Surrogate-model predictions

{"compound": "orthorhombic Sr2Nb2O7 (010) covered by orthorhombic RuB2 (110)", "method": "estimated r2SCAN+rVV10", "remark": "this method failed a lab check: work of separation", "work of separation [J/m²]": 1.28}
{"compound": "rhombohedral KYS2 (0001) covered by cubic Pb (100)", "method": "estimated r2SCAN+rVV10", "remark": "this method failed a lab check: work of separation", "work of separation [J/m²]": 0.24}
{"compound": "cubic Na (111) covered by cubic CoSi2 (111)", "method": "estimated r2SCAN+rVV10", "work of separation [J/m²]": 1.64}
{"compound": "monoclinic Pt5Se4 (001) covered by orthorhombic YSi (111)", "method": "estimated r2SCAN+rVV10", "work of separation [J/m²]": 2.11}
{"compound": "cubic AlP (111)A covered by rhombohedral MgAl2Se4 (0001)", "method": "estimated r2SCAN+rVV10", "work of separation [J/m²]": 0.32}
{"compound": "hexagonal CoSn (0001) covered by hexagonal Hf2S (0001)", "method": "estimated r2SCAN+rVV10", "work of separation [J/m²]": 4.54}
{"compound": "Sn(100) on TaN-ended TaN(11−21) (ε-TaN structure)", "method": "estimated r2SCAN+rVV10", "remark": "this method has passed no lab check, and failed one on pairs that react", "work of separation [J/m²]": 2}
{"compound": "cubic Rb2PtCl6 (110) covered by cubic LaMg (110)", "method": "estimated r2SCAN+rVV10", "remark": "this method failed a lab check: work of separation", "work of separation [J/m²]": 2.31}
{"compound": "tetragonal VNi3 (101) covered by tetragonal Zr2Ni (211)", "method": "estimated r2SCAN+rVV10", "work of separation [J/m²]": 4.89}
{"compound": "tetragonal Hf2Si (001) covered by cubic NbO (100)", "method": "estimated r2SCAN+rVV10", "work of separation [J/m²]": 4.15}
{"compound": "orthorhombic Bi2SiO5 (100) covered by cubic Ca (100)", "method": "estimated r2SCAN+rVV10", "remark": "this method failed a lab check: work of separation", "work of separation [J/m²]": 2.97}
{"compound": "Sn (100) in contact with NbN (110)", "method": "estimated r2SCAN+rVV10", "remark": "this method has passed no lab check, and failed one on pairs that react", "work of separation [J/m²]": 2.25}
{"compound": "cubic HoS (100) covered by tetragonal MnGa (001)", "method": "estimated r2SCAN+rVV10", "work of separation [J/m²]": 1.97}
{"compound": "tetragonal In (001) covered by monoclinic TaTe2 (20-1)", "method": "estimated r2SCAN+rVV10", "work of separation [J/m²]": 0.61}
{"compound": "Fm-3m Ir(100) on P-4m2 AlInAs2(100) [zincblende (110)]", "method": "estimated r2SCAN+rVV10", "remark": "this method failed a lab check: work of separation", "work of separation [J/m²]": 3.58}
{"compound": "cubic Xe (111) covered by cubic Rh (111)", "method": "estimated r2SCAN+rVV10", "remark": "this method failed a lab check: work of separation", "work of separation [J/m²]": 0.26}
{"compound": "hexagonal ScTe (10-11) covered by hexagonal Co (0001)", "method": "estimated r2SCAN+rVV10", "work of separation [J/m²]": 2.74}
{"compound": "Ba(110) on Si3N4(10−10) (α-silicon nitride structure)", "method": "estimated r2SCAN+rVV10", "remark": "this method failed its lab check", "work of separation [J/m²]": 2.5}
{"compound": "monoclinic YNbO4 (010) covered by tetragonal FePd (101)", "method": "estimated r2SCAN+rVV10", "remark": "this method failed a lab check: work of separation", "work of separation [J/m²]": 0.77}
{"compound": "monoclinic Ga4GeO8 (20-1) covered by cubic Ti3InN (100)", "method": "estimated r2SCAN+rVV10", "remark": "this method failed a lab check: work of separation", "work of separation [J/m²]": 1.11}
{"compound": "monoclinic TaON (111) covered by cubic Ti3InN (100)", "method": "estimated r2SCAN+rVV10", "remark": "this method failed a lab check: work of separation", "work of separation [J/m²]": 3.01}
{"compound": "Be (0001) in contact with β-silicon nitride-structured Si3N4 (0001)", "method": "estimated r2SCAN+rVV10", "remark": "this method failed its lab check", "work of separation [J/m²]": 1.29}
{"compound": "orthorhombic Hf3AlN (001) covered by orthorhombic NiSi (111)", "method": "estimated r2SCAN+rVV10", "work of separation [J/m²]": 4.67}
{"compound": "Cmcm Nb2B3(010) on I41/amd Zr9S2(001)", "method": "estimated r2SCAN+rVV10", "work of separation [J/m²]": 4.07}